| Crystal | Symmetry | Functional | Volume per atom [Å^3/atom] |
|---|---|---|---|
| NbZn4Ge4MoRh4 | P42/mnm | ML-DFT-r2SCAN | 14.7 |
| Ni6In2Al | Fm-3m | ML-DFT-r2SCAN | 12.8 |
| BaAg6Zn2 | P4/mmm | ML-DFT-r2SCAN | 20.6 |
| Ba3RuO5 | P-42c | ML-DFT-r2SCAN | 17.7 |
| ScAuAg2 | Cmcm | ML-DFT-r2SCAN | 18.2 |
| Zr2Zn8Ga | Pmn21 | ML-DFT-r2SCAN | 15.8 |
| Sc6Si2Bi | Immm | ML-DFT-r2SCAN | 21.7 |
| Al3Se | Pmmn | ML-DFT-r2SCAN | 19.1 |
| ZrAl2 | I41/amd | ML-DFT-r2SCAN | 18.0 |
| Ba2Pd6PtSb | C2/m | ML-DFT-r2SCAN | 22.6 |
| Ag2TlP2 | Cmcm | ML-DFT-r2SCAN | 22.0 |
| Co3Cu6GeO10 | P4/nmm | ML-r2SCAN+rVV10 | 10.9 |
| Sr6Ca4Ni2Te3O20 | P-1 | ML-r2SCAN+rVV10 | 13.3 |
| TeIrAl2 | P42/mnm | ML-DFT-HSE06 | 22.7 |
| Pr2Cu3O6 | Cmmm | ML-r2SCAN+U+rVV10 | 12.6 |
| RuPdPt14 | P4/mmm | ML-DFT-r2SCAN | 15.2 |